Q: What does ML-RPBE give for the (310) face of Cr$_{2}$GeB$_{2}$ [P4/mbm]?
A: The RPBE-calculated hydrogen adsorption energy ΔE_H* is -0.36 eV.

Q: What does an ML model of the study of adsorption in HSE06 (starting from r2SCAN's structures) give for the (110) face of NiPdAs$_{4}$ [P2$_{1}$/c]?
A: The ΔE$_{ads}$(H$_{2}$O) at the HSE06 level is -0.28 eV.

Q: What does ML-RPBE give for the (112) face of SrNi$_{2}$As$_{2}$ [P4/nmm]?
A: The CO adsorption energy (RPBE) is -1.36 eV.

Q: What does ML-r2SCAN give for the (101) face of TiNbN$_{2}$ [P4/mmm]?
A: The O adsorption energy (r2SCAN) is -1.63 eV.

Q: What does ML-r2SCAN give for the (010) surface of Mg2SnGeN4 [Pmn21]?
A: The H adsorption energy (r2SCAN) is -0.45 eV.

Q: What does an ML model of the study of adsorption in HSE06+D4 (starting from r2SCAN's structures) give for the (111) face of Ti$_{3}$Mo$_{2}$Rh [P4/mmm]?
A: The HSE06-D4 adsorption energy of NH$_{3}$ is -1.32 eV.

Q: What does ML-RPBE give for the (11$\bar{2}$0) face of Y$_{3}$ThGe$_{3}$ [R3c]?
A: The RPBE-calculated oxygen adsorption energy ΔE_O* is -3.05 eV.

Q: What does ML-r2SCAN give for the (112) surface of ScTa2NbNi2 [Pnma]?
A: The N adsorption energy (r2SCAN) is -2.89 eV.

Q: What does ML-RPBE give for the (001) face of Tm$_{5}$Ag$_{12}$Bi$_{4}$Se$_{4}$ [I4/m]?
A: The RPBE-calculated oxygen adsorption energy ΔE_O* is -0.27 eV.

Q: What does ML-BEEF-vdW, on RPBE's structures give for the (001) face of RhGaSn [Pnma]?
A: The ΔE_OOH* (BEEF-vdW) is 3.34 eV.

Task: estimate the ML-RPBE result for the (102) face of Sc$_{4}$PtAg$_{3}$ [P4/mmm].
Answer: COOH adsorption energy (RPBE) -1.97 eV

Q: What does ML-RPBE give for the (110) face of Cu$_{3}$BeTe$_{4}$ [I$\bar{4}$2m]?
A: The RPBE-calculated hydrogen adsorption energy ΔE_H* is 0.02 eV.

Q: What does ML-r2SCAN give for the (100) surface of Cu3Sn2Sb [Cmcm]?
A: The DFT-r2SCAN CO adsorption energy is -0.62 eV.

Q: What does ML-RPBE give for the (0001) face of Nb$_{2}$Al$_{3}$C$_{4}$ [P6$_{3}$/mmc]?
A: The RPBE-calculated nitrogen adsorption energy ΔE_N* is -0.48 eV.

Q: What does ML-RPBE give for the (100) surface of Hf7SiC8 [Fm-3m]?
A: The RPBE-calculated hydrogen adsorption energy ΔE_H* is -0.61 eV.

Task: estimate the ML model of the study of adsorption in HSE06 (starting from r2SCAN's structures) result for the (301) surface of GdRu2Si2 [I4/mmm].
Answer: ΔE$_{ads}$(CO) at the HSE06 level -2.36 eV

Q: What does an ML model of the study of adsorption in HSE06+D4 (starting from r2SCAN+rVV10's structures) give for the (21-31) surface of NbHSe2 [R3m]?
A: The HSE06+D4 adsorption energy of sulfur is -0.38 eV.

Q: What does ML-BEEF-vdW, on RPBE's structures give for the (101) face of HfSc$_{5}$N$_{3}$ [Cmmm]?
A: The ΔE_CO* (BEEF-vdW) is -3.34 eV.

Q: What does ML-r2SCAN give for the (010) face of AgCd$_{2}$InSe$_{4}$ [Cm]?
A: The DFT-r2SCAN CO adsorption energy is -0.44 eV.

Q: What does ML-r2SCAN give for the (0001) surface of Na6MnN3 [P63/mcm]?
A: The DFT-r2SCAN OH adsorption energy is -1.66 eV.

Task: estimate the ML model of the study of adsorption in HSE06+D4 (starting from r2SCAN+rVV10's structures) result for the (100) face of Ti$_{2}$ReHg [Fm$\bar{3}$m].
Answer: HSE06-D4 adsorption energy of COOH -2.81 eV

Task: estimate the ML-RPBE result for the (101) surface of BaPtPd [Pnma].
Answer: OH adsorption energy (RPBE) -0.82 eV

Q: What does an ML model of the study of adsorption in HSE06 (starting from r2SCAN's structures) give for the (100) face of Ir$_{3}$La$_{4}$ [C2/m]?
A: The ΔE_F* (HSE06) is -2.67 eV.

Task: estimate the ML model of the study of adsorption in HSE06 (starting from r2SCAN's structures) result for the (100) face of TaAl$_{2}$ [C2/m].
Answer: ΔE$_{ads}$(CO) at the HSE06 level -1.52 eV